Surrogate-model predictions

wurtzite AlN, nearest-neighbour pair of substitutional Ca on the Al site and the Lu-on-Al substitution; ML-estimated HSE06; binding energy (positive if they attract) (between neutral defects) 0 eV
MgO in Fm-3m, substitutional Y on the Mg sublattice next to an O vacancy; ML-predicted HSE06; binding energy of the +1 complex 0.19 eV
diamond cubic silicon, O interstitial paired with a vanadium interstitial; estimated HSE06; binding energy (positive if they attract) (O_i(0) + vanadium_i(0) → O_i–vanadium_i(0)) 0.66 eV
fcc Au, vacancy-mediated F_Au (V_Au partner); ML-estimated r2SCAN; migration enthalpy 0.6 eV
BN, Ru(i)(+3), hexagonal; ML-estimated r2SCAN; kinetic barrier to long-range diffusion 0.88 eV
3C-SiC, Mn on C's site next to interstitial Co; ML-estimated HSE06 (remark: shallow levels aren't counted); location of ε(+1/0) above the valence band edge 2.15 eV
wurtzite GaN, substitutional Sc on the Ga sublattice beside La at a Ga site; ML-estimated HSE06; pair binding energy at total charge +1 0.08 eV
baddeleyite-type HfO2, iron interstitial next to a sodium atom at an interstitial site; ML-estimated HSE06; pair binding energy at total charge +3 -0.24 eV
bulk 2H-WS2, 1NN complex of Ta substituting for W with one Fe atom in an interstitial position; ML-estimated HSE06; equilibrium binding energy at the valence band's top 1.14 eV
Hf0.5Zr0.5O2 in hafnia's polar orthorhombic form, with Hf and Zr in alternate (001) planes, complex of the Cu-on-Hf substitution and Sb occupying one Zr site at nearest-neighbour separation; ML-HSE06; binding energy at E_F = mid-gap 0.69 eV
molybdenite (MoS2) in P63/mmc, Ga-on-S substitution and the F_S substitutional defect side by side; ML-HSE06 (remark: shallow levels aren't counted); (+1/0) level measured from the valence band maximum 0.25 eV
diamond-cubic Ge, N atom at an interstitial site beside an As atom occupying a Ge site; ML-estimated HSE06; neutral complex dissociation energy 0.91 eV
zinc-blende InP in F-43m, Cd at an In site next to a F interstitial; ML-HSE06; binding energy (positive if they attract) (between neutral defects) 0.88 eV
ZnO in P63mc, interstitial Au diffusion, wurtzite, charge -1; estimated HSE06; migration barrier 0.79 eV
zinc-blende GaAs, N in place of one As atom next to an extra, interstitial Fe atom; ML-estimated HSE06 (remark: shallow levels aren't counted); ε(+1/0) referenced to the valence band edge 0.72 eV
SiGe, ordered as zinc blende (the real alloy is random), complex of a F interstitial and a Na_i interstitial; estimated HSE06 (remark: shallow levels aren't counted); thermodynamic +2/0 level above the valence band 0.07 eV